Approximate values from a learned model for materials that may not exist.

Calculations on the AlxGa1−xAs (x = 0.6875)/In0.75Ga0.25As0.3125P0.6875 heterojunction, strained to InP (110) with ML-HSE06+SOC (remark: this method failed a lab check) yield a barrier height for holes going from Al0.6875Ga0.3125As to In0.75Ga0.25As0.3125P0.6875 of 0.04 eV.
With ML-HSE06+SOC, we obtain for the Cd0.25Mg0.75S0.0625Se0.9375/In0.6875Al0.3125As0.8125Sb0.1875 heterojunction, strained to In0.6875Ga0.3125Sb (001) (remark: this method failed a lab check) a barrier height for holes going from Cd0.25Mg0.75S0.0625Se0.9375 to In0.6875Al0.3125As0.8125Sb0.1875 of -1.39 eV.
Calculations on Al0.4375Ga0.5625As0.9375Sb0.0625/In0.5Ga0.5P on GaAs(110) with ML-HSE06+SOC (remark: this method failed a lab check) yield a barrier height for holes going from Al0.4375Ga0.5625As0.9375Sb0.0625 to In0.5Ga0.5P of 0.37 eV.
Calculations on the AlAs1−xPx (x = 0.375)/InxGa1−xP (x = 0.6875) heterojunction, strained to Al0.0625Ga0.9375As (001) with ML-HSE06+SOC (remark: this method failed a lab check) yield a barrier height for holes going from AlAs0.625P0.375 to In0.6875Ga0.3125P of -0.27 eV.
Calculations on the InxAl1−xAs (x = 0.75)/In0.25Al0.75As0.5Sb0.5 heterojunction, strained to Al0.0625Ga0.9375As (001) with ML-HSE06+SOC (remark: this method failed a lab check) yield a barrier height for holes going from In0.75Al0.25As to In0.25Al0.75As0.5Sb0.5 of -0.31 eV.
With ML-HSE06+SOC, we obtain for the InxAl1−xAs (x = 0.375)/In0.75Ga0.25As0.75P0.25 heterojunction, strained to GaAs0.6875Sb0.3125 (001) (remark: this method failed a lab check) a barrier height for holes going from In0.375Al0.625As to In0.75Ga0.25As0.75P0.25 of -0.30 eV.
With ML-HSE06+SOC, we obtain for the Si1−xGex (x = 0.1875)/AlP heterojunction, strained to Si0.5Ge0.5 (001) (remark: this method failed a lab check) a barrier height for holes going from Si0.8125Ge0.1875 to AlP of 0.86 eV.
With ML-HSE06+SOC, we obtain for CdS0.5625Se0.4375/In0.5625Ga0.4375As0.8125Sb0.1875 on ZnTe(001) (remark: this method failed a lab check) a barrier height for holes going from CdS0.5625Se0.4375 to In0.5625Ga0.4375As0.8125Sb0.1875 of -1.23 eV.
Calculations on the In0.1875Al0.8125As0.0625Sb0.9375/AlxGa1−xSb (x = 0.1875) heterojunction, strained to GaSb (001) with ML-HSE06+SOC (remark: this method failed a lab check) yield a barrier height for holes going from In0.1875Al0.8125As0.0625Sb0.9375 to Al0.1875Ga0.8125Sb of -0.25 eV.
Calculations on the AlxGa1−xN (x = 0.1875)/CdxZn1−xO (x = 0.25) heterojunction, strained to AlN (0001) with ML-HSE06+SOC (remark: this method failed a lab check) yield a barrier height for holes going from Al0.1875Ga0.8125N to Cd0.25Zn0.75O of -0.41 eV.
With ML-HSE06+SOC, we obtain for the InxAl1−xSb (x = 0.5)/In0.25Al0.75As0.375Sb0.625 heterojunction, strained to AlAs0.25Sb0.75 (001) (remark: this method failed a lab check) a barrier height for holes going from In0.5Al0.5Sb to In0.25Al0.75As0.375Sb0.625 of 0.49 eV.
With ML-HSE06+SOC, we obtain for the InxGa1−xSb (x = 0.1875)/AlxGa1−xSb (x = 0.3125) heterojunction, strained to InP (001) (remark: this method failed a lab check) a barrier height for holes going from In0.1875Ga0.8125Sb to Al0.3125Ga0.6875Sb of 0.22 eV.
Calculations on Si0.40625Ge0.59375/Ge on GaAs(001) with ML-HSE06+SOC (remark: this method failed a lab check) yield a barrier height for holes going from Si0.40625Ge0.59375 to Ge of -0.29 eV.
With ML-HSE06+SOC, we obtain for the InxAl1−xAs (x = 0.5)/In0.0625Al0.9375As0.5625Sb0.4375 heterojunction, strained to In0.625Al0.375As (001) (remark: this method failed a lab check) a barrier height for holes going from In0.5Al0.5As to In0.0625Al0.9375As0.5625Sb0.4375 of -0.22 eV.
With ML-HSE06+SOC, we obtain for GaAs0.1875P0.8125/GaAs0.5625Sb0.4375 on GaAs(001) (remark: this method failed a lab check) a barrier height for holes going from GaAs0.1875P0.8125 to GaAs0.5625Sb0.4375 of -0.81 eV.
With ML-HSE06+SOC, we obtain for the CdxMg1−xTe (x = 0.75)/Cd0.8125Mg0.1875Se0.125Te0.875 heterojunction, strained to CdTe (110) (remark: this method failed a lab check) a barrier height for holes going from Cd0.75Mg0.25Te to Cd0.8125Mg0.1875Se0.125Te0.875 of -0.01 eV.